# Properties predicted by machine learning for known or invented materials

When amorphous SiO2/HfO2 with an oxide layer of 75% Eu and 25% Lu is calculated with ML-r2SCAN (remark: a learned potential made the glass; this method failed a lab check; the HfO2 is largely crystalline), the shift in threshold voltage is -0.379 V.
When amorphous SiO2/HfO2 with an oxide layer of 75% Ce and 25% Y is calculated with ML-r2SCAN (remark: a learned potential made the glass; this method failed a lab check; the HfO2 is largely crystalline), the shift in threshold voltage is -0.459 V.
When amorphous SiO2/HfO2 with a mixed-oxide dipole layer (50% Dy, 50% Zr) is calculated with ML-r2SCAN (remark: a learned potential made the glass; this method failed a lab check; the HfO2 is largely crystalline), the shift in threshold voltage is -0.233 V.
We ran ML-r2SCAN on amorphous SiO2/HfO2 with an oxide layer of Ac, at 3.6×10¹⁴ cations/cm² (remark: a learned potential made the glass; this method failed a lab check; the HfO2 is largely crystalline) and found that its shift in threshold voltage is -0.599 V.
When amorphous SiO2/HfO2 with a mixed-oxide dipole layer (75% Ti, 25% Gd) is calculated with ML-r2SCAN (remark: a learned potential made the glass; this method failed a lab check; the HfO2 is largely crystalline), the shift in threshold voltage is -0.142 V.
When an amorphous SiO2–HfO2 dielectric stack whose zirconium oxide interlayer contains 3.6×10¹⁴ cations per square centimetre is calculated with ML-r2SCAN (remark: a learned potential made the glass; this method failed a lab check; the HfO2 is largely crystalline), the shift in threshold voltage is -0.091 V.
When amorphous SiO2/HfO2 with a mixed-oxide dipole layer (75% Ac, 25% Nb) is calculated with ML-r2SCAN (remark: a learned potential made the glass; this method failed a lab check; the HfO2 is largely crystalline), the shift in threshold voltage is -0.502 V.
When amorphous SiO2/HfO2 with a mixed-oxide dipole layer (75% Ra, 25% La) is calculated with ML-r2SCAN (remark: a learned potential made the glass; this method failed a lab check; the HfO2 is largely crystalline), the shift in threshold voltage is -1.025 V.
We ran ML-r2SCAN on an amorphous SiO2–HfO2 dielectric stack whose neodymium oxide interlayer contains 3.6×10¹⁴ cations per square centimetre (remark: a learned potential made the glass; this method failed a lab check; the HfO2 is largely crystalline) and found that its shift in threshold voltage is -0.574 V.
When amorphous SiO2/HfO2 with an oxide layer of 50% In and 50% Ta is calculated with ML-r2SCAN (remark: a learned potential made the glass; this method failed a lab check; the HfO2 is largely crystalline), the shift in threshold voltage is -0.124 V.
When amorphous SiO2/HfO2 with a mixed-oxide dipole layer (75% B, 25% Lu) is calculated with ML-r2SCAN (remark: a learned potential made the glass; this method failed a lab check; the HfO2 is largely crystalline), the shift in threshold voltage is -0.185 V.
We ran ML-r2SCAN on amorphous SiO2/HfO2 with a mixed-oxide dipole layer (50% Mo, 50% Ta) (remark: a learned potential made the glass; this method failed a lab check; the HfO2 is largely crystalline) and found that its shift in threshold voltage is -0.286 V.
When an amorphous SiO2/HfO2 gate stack with 3.6×10¹⁴ cations/cm² in its 50% Be–50% Sn oxide dipole layer is calculated with ML-r2SCAN (remark: a learned potential made the glass; this method failed a lab check; the HfO2 is largely crystalline), the shift in threshold voltage is 0.024 V.
When amorphous SiO2/HfO2 with a mixed-oxide dipole layer (50% Al, 50% Ga) is calculated with ML-r2SCAN (remark: a learned potential made the glass; this method failed a lab check; the HfO2 is largely crystalline), the shift in threshold voltage is 0.166 V.
We ran ML-r2SCAN on amorphous SiO2/HfO2 with an oxide layer of 75% Li and 25% Th (remark: a learned potential made the glass; this method failed a lab check; the HfO2 is largely crystalline) and found that its shift in threshold voltage is -0.838 V.
We ran ML-r2SCAN on amorphous SiO2/HfO2 with a mixed-oxide dipole layer (75% Pm, 25% Zr) (remark: a learned potential made the glass; this method failed a lab check; the HfO2 is largely crystalline) and found that its shift in threshold voltage is -0.441 V.